Predictions of a model fitted to DFT for real and hypothetical materials (not first-principles results):

Pd3Bi2As2 (space group P21/c) by ML-r2SCAN => unscreened Drude plasma energy 3.78 eV
rhombohedral Au3PtSi8Zn2 (space group R3, No. 146) by ML-r2SCAN => unscreened Drude plasma energy 3.17 eV
LaY6Po8 (space group Fm-3m) by ML-r2SCAN+rVV10 => unscreened Drude plasma energy 3.42 eV
ReNi42Ir12Ru9 (space group I4/mmm) by ML-r2SCAN => unscreened Drude plasma energy 3.86 eV